This document contains no calculations or measurements, only machine-learned estimates of what each named method would give. Some random noise has been added.

System: the nearest-neighbour pair of Sc occupying one Ge site and the V_Si defect in SiGe; functional: ML-estimated HSE06; binding energy (cost of moving the two defects far apart, all species neutral): about 2.7 eV.
For a film of Ni(001) on Ta-ended TaN(0001) (ε-TaN structure) with C at a coverage of 0.20 ML at the interface (remark: not checked against measurements), the relaxed work of adhesion at the ML-estimated r2SCAN level of theory is 5.4 J/m².
The binding energy (cost of moving the two defects far apart, all species neutral) that ML-estimated HSE06 assigns to germanium with a substitutional Na atom sitting right next to the Ba-on-Ge substitution is about 2.7 eV.
Applied to the Fe interstitial as a nearest neighbour of a single Al atom replacing B in bulk hexagonal BN (remark: all defects neutral), ML-estimated HSE06 gives the defect-defect binding energy as 1.5 eV.
Within the ML-estimated r2SCAN+rVV10 approximation, the relaxed separation work (lower of the values for leaving the impurity on the film or on the substrate) for a layer of W(110) on a substrate of rutile-type IrO2(100) with 0.83 ML of O sandwiched between them (remark: this method has passed no lab check, and failed one on pairs that react) takes the value about 1.0 J/m2.
Using ML-estimated HSE06, we find that the pair binding energy for the 1NN complex of an interstitial Au atom with the Ta_i defect in GaP (F-43m) (remark: all defects neutral) is about 1.2 eV.
ML-estimated HSE06 binding energy (neutral pair relative to its separate neutral parts, positive if bound) for a single S adatom adjacent to Na at a site normally held by W in monolayer WSe2: 1.3 eV.
Based on ML-estimated HSE06, the pair binding energy (energy of the isolated neutral defects minus that of the neutral pair) for a defect pair in Si (Fd-3m) with Ca occupying one Si site next to substitutional O is estimated at 3.7 eV.
Next is Fe(110) bonded to rock salt-type NaCl(110) with Si at 1/2 monolayer coverage in between (remark: not checked against measurements), where ML-estimated r2SCAN puts the relaxed adhesion energy (work per area to split the interface, minimized over which surface keeps the impurity) at 0.28 J/m².
Result for a single Bi atom replacing Si at the interface that SiGe(001) forms with Sr5Si3 (relaxed from COD 8101453) (remark: an idealized interface), ML-estimated r2SCAN level, interface segregation energy (lowest-energy interface site minus semiconductor bulk site): about -2.06 eV.
Question: For the Sc interstitial placed at the ZrH-on-Si(110) interface (remark: an idealized interface), what is the minimum segregation energy (interface minus semiconductor interior, at the most favourable site) in ML-estimated r2SCAN? Answer: -2.9 eV.
Method: ML-estimated r2SCAN; property: segregation energy (dopant energy at the best interface site minus that inside the semiconductor); structure: the Au interstitial at the buried interface of amorphous SiO2-covered Si(001) (remark: an idealized interface; a learned potential made the glass); value: about -0.4 eV.
Entry for the Zn_Si substitutional defect in the interfacial region of Zn (hcp)/Si(111) (remark: an idealized interface): ML-estimated r2SCAN bulk-to-interface segregation energy = -1.63 eV.
In this work, the complex binding energy (sum of the two neutral formation energies minus that of the neutral pair) for the 1NN complex of a substitutional Te atom with an interstitial F atom in Ge at the ML-estimated HSE06 level is 1.6 eV.
